Output of a DFT surrogate for materials that may not exist.

When rhombohedral K2PbW3O12 (space group R-3m) is calculated with ML-r2SCAN meta-GGA, the hole effective mass mh* in the (001) plane is 4 m_0.
We ran ML-r2SCAN+rVV10 on rhombohedral KSrBr3 (space group R-3) and found that its hole effective mass mh* in the (001) plane is 7 m_0.
When trigonal Ca5TeSe4 (space group P3m1) is calculated with ML-r2SCAN+rVV10, the hole effective mass mh* in the (001) plane is 0.8 m_0.
When KSr3SbO6 (space group R-3c) is calculated with ML-r2SCAN meta-GGA, the hole effective mass mh* in the (001) plane is 5 m_0.
We ran ML-r2SCAN meta-GGA on rhombohedral CsAg2TlF6 (space group R-3) and found that its hole effective mass mh* in the (001) plane is 12 m_0.
When tetragonal Tl4Os2OBr10 (space group I4/mmm) is calculated with ML-r2SCAN+rVV10, the hole effective mass mh* in the (001) plane is 1.5 m_0.
When tetragonal Rb2SnI2Br2 (space group I4/mmm) is calculated with ML-r2SCAN+rVV10, the hole effective mass mh* in the (001) plane is 0.15 m_0.
We ran ML-r2SCAN meta-GGA on tetragonal Sn2Pb3Se8 (space group I4/mcm) and found that its hole effective mass mh* in the (001) plane is 0.7 m_0.
We ran ML-r2SCAN meta-GGA on YHfAsO6 (space group P-31c) and found that its hole effective mass mh* in the (001) plane is 7 m_0.
We ran ML-r2SCAN+U on trigonal TiGeMoO6 (space group P-31c) and found that its hole effective mass mh* in the (001) plane is 4 m_0.
We ran ML-r2SCAN+U on trigonal LuCrTeO6 (space group P-31c) and found that its hole effective mass mh* in the (001) plane is 6 m_0.
When Li3Sb (space group P63/mmc) is calculated with ML-r2SCAN+rVV10, the hole effective mass mh* in the (001) plane is 0.5 m_0.
We ran ML-r2SCAN+U on Ba5Cd8Mn4O21 (space group I4/m) and found that its hole effective mass mh* in the (001) plane is 6 m_0.
We ran ML-r2SCAN+rVV10 on rhombohedral NaLiSr2Cl6 (space group R3) and found that its hole effective mass mh* in the (001) plane is 7 m_0.
We ran ML-r2SCAN meta-GGA on trigonal Rb2Mg3GaGeH7 (space group P3m1) and found that its hole effective mass mh* in the (001) plane is 0.8 m_0.
When Rb2NaCa4Eu2Br15 (space group R3) is calculated with ML-r2SCAN meta-GGA, the hole effective mass mh* in the (001) plane is 48 m_0.